Surrogate-model predictions (not simulated directly)

Q: What does ML-r²SCAN+rVV10 give for a-Ge₃₁Te₃Se₆₆ (remark: a learned potential made the glass)?
A: The density is 4.2 g/cm³.

Q: What does an ML model of a dielectric-dependent hybrid + spin-orbit coupling give for the BaHf₀.₅Ge₀.₅O₃/Ba₀.₅Ca₀.₅Sn₀.₇₅Ti₀.₂₅O₃ heterojunction grown on PrScO₃(001) (remark: this method failed a lab check)?
A: The hole barrier from the first layer into the second is 0.1 eV.